According to ML-r²SCAN+rVV10, HfSnBi (P4/nmm, no. 129) has a formation enthalpy of -0.26 eV per atom.

At the ML-HSE06 on a learned potential's paths level, migration of the O vacancy in BaSr3Ti4O12 (I4mm, no. 107) (ion charge: -2, path: the easiest) shows a migration energy ΔEm of 0.50 eV.

According to ML-r2SCAN, the (011) facet of AlHfBO5 (P2_1/c, no. 14) has an ionization potential of 7.15 eV.

At the ML-DD-RSH-CAM level, O vacancy in PrCuO2 (R-3m) (remark: further charges may be stable; 4f levels left out) shows a (+/0) level relative to the valence band maximum of 2.25 eV.

At the ML-r²SCAN+rVV10 with HSE06 band edges level, cubic Li2S(111) covered by orthorhombic YF3(101) shows a barrier height for holes going from YF3 to Li2S of -5.29 eV.

According to ML-r2SCAN, Mg4Ir7Si6 (Im-3m, no. 229) has an average linear thermal expansivity at T = 300 K of 8.5 ×10⁻⁶ K⁻¹.

At the ML-r2SCAN level, Hf12Zr3P2N16 (C2/m, no. 12) shows a plasma energy of 3.85 eV.

At the ML-r2SCAN level, Sb4La3Zn (Cmmm) shows a formation enthalpy of -1.10 eV per atom.

According to ML-r2SCAN, Sc2MgCu2AuZn2 (P-4m2, no. 115) has a plasma energy of 5.14 eV.

At the ML-r²SCAN+rVV10 level, orthorhombic Pd7Se4(110) deposited on cubic K2Pt(111) (remark: this method failed a lab check) shows an ideal work of separation of 1.38 J/m^2.

At the ML-r2SCAN level, Sc3CoO6 (R-3, no. 148) shows a formation enthalpy of -3.22 eV per atom.

According to ML-PBEsol, BaOBi (C2/m, no. 12) has a predicted Eg of 0.00 eV.

According to ML-r²SCAN with HSE06 band edges, a Se-on-O antisite defect in Zn2SeO (R3m, no. 160) (growth conditions most conducive to defect formation) (remark: further charges may be stable) has a formation energy for EF in the middle of the band gap of 0.26 eV.

According to ML-r2SCAN, AuSbO4 (Cmmm) has a total (electronic + ionic) dielectric constant of 9.8.

According to ML-r²SCAN+rVV10, Al as a dilute alloying solute in 9R Cu has a solution energy relative to the elemental solute of -0.68 eV.

According to ML-r2SCAN, Hf8C7 (P4_332, no. 212) has a shear modulus G of 165 GPa.

At the ML-r2SCAN level, the (1-10) facet of W11Al4 (P-1, no. 2) shows a surface energy of 2.96 J/m^2.

At the ML-r²SCAN+rVV10 level, amorphous Hf/In-doped SnO2 (13 cation % Hf and 6 cation % In) (remark: a learned potential made the glass) shows a Young modulus of 131 GPa.

According to ML-r2SCAN, BaSbO2Br (Cmcm, no. 63) has a directionally averaged lattice thermal conductivity κl at 300 K for a monoisotopic composition (Peierls–Boltzmann equation, r2SCAN) of 3.7 W/(m·K).

At the ML-r²SCAN+rVV10 level, amorphous Zn69As31 oxide (remark: a learned potential made the glass) shows an E_form of -1.64 eV per atom.

According to ML-r²SCAN+U, Mn(OH)2 (P-3m1, no. 164) has a bulk elastic modulus of 54 GPa.

At the ML-r²SCAN+rVV10 with HSE06 band edges level, orthorhombic VB(010) on B1 KF(100), coincidence cell 2 (remark: this method failed a lab check) shows an n-type Schottky barrier of 0.88 eV.

According to ML-r²SCAN+rVV10, CdBeS2 (Pmc2_1, no. 26) has a conduction-band effective mass of 0.28 m_0.

According to ML-DD-r²SCANH with spin-orbit coupling, Hf2Cu3SiO9 (R3c, no. 161) has a predicted Eg of 4.01 eV.